ML estimates.

When the Sr2TiO4(001) (I4/mmm)/LiTaO3(11-20) (R3c) interface is calculated with ML-r2SCAN+rVV10 with HSE06 band edges, the ΔEv (Sr2TiO4 relative to LiTaO3) is 1.28 eV.
When amorphous S44Zn34Si22 oxide is calculated with ML-r2SCAN+rVV10 (remark: a learned potential made the glass), the Young's modulus of elasticity is 50.4 GPa.
We ran ML-r2SCAN+rVV10 with HSE06 band edges on a film of Ba(110) on K-terminated KMgF3(001) and found that its Schottky barrier height for electrons is 1.89 eV.
We ran ML-DFT (r2SCAN) on the monoclinic Na4SnGe2O6(11-1) surface (space group C2, no. 5) and found that its specific surface energy is 0.54 J m⁻².
We ran ML-PBE0 on orthorhombic RaTb2O4 (space group Cmcm, no. 63) and found that its total (electronic + ionic) dielectric constant is 21.8.
When orthorhombic Ba2Au3Si (space group Fmmm, no. 69) is calculated with ML-r2SCAN+rVV10, the estimated Eg is 0.00 eV.
When a SnF4(001) (I4/mmm)/Li3NbO4(110) (I-43m) junction is calculated with ML-r2SCAN+rVV10 (remark: this method failed a lab check), the work of separation W_sep is 0.39 J m⁻².
When a film of In(101) on BaSO4(001) is calculated with ML-r2SCAN+rVV10 with HSE06 band edges, the Schottky barrier height for electrons is 3.70 eV.